Machine-learning estimates, not calculations

Crystal  Symmetry  System  Functional  Result
monoclinic HfO2  P21/c  Al on Hf's site next to Se on O's site  ML-predicted HSE06 hybrid DFT  pair binding energy (positive means attraction) for Fermi level at the host's own trapped hole's level 3.05 eV
4H-silicon carbide  P63mc, #186  Zn_Si-In_Si pair  surrogate HSE06 hybrid DFT  pair binding energy (positive means attraction) for (In_Si–Zn_Si) (q = 0) formed from In_Si (q = 0) + Zn_Si (q = 0) 0.32 eV